Estimates, from a fitted model

ML-estimated hardness [GPa]:
LaNaEuS3 (Pnma) is 1.98
Dy$_{0.95}$Er$_{0.05}$ is 0.52
Co$_{1.91}$Cr$_{0.09}$FeGe is 6.1
WB$_{3.7}$O$_{0.5}$ is 27.8
Li0.19Na0.01CdP2 (I4122) is 4.65
Cr0.9Pt0.1Al0.94 is 6.6
CeC (Fm$\bar{3}$m) is 6.8
CuBiO$_{2}$ is 2.72
MgIr$_{5}$ is 4.66
KBi$_{2}$S$_{2}$O$_{2}$ is 1.46
ScB$_{6}$ is 26.1
TmZr$_{6}$O$_{7}$ is 12.1
MnAg$_{2}$As$_{6}$Se$_{11}$ is 1.10
Hf$_{5}$Pb$_{3}$ is 2.80
LuSc2Ni5B2 (P4/mbm) is 10.6
Cu$_{1.1}$Pt$_{0.83}$Ni$_{0.14}$Bi$_{0.97}$S$_{2.664}$O$_{0.296}$ is 1.72
Mn4VP is 9.2
SnRu is 6.2
Ta$_{3}$Zn$_{2}$ is 7.1
Ga$_{2}$Ni (P6$_{3}$/mmc) is 4.68
GaIr3 is 5.9
Tm0.05Al0.95 is 2.68
Cr$_{0.4}$Mn$_{0.6}$Si$_{2}$ is 10.7
Al$_{2}$In$_{5}$FeAgS$_{12}$ is 3.22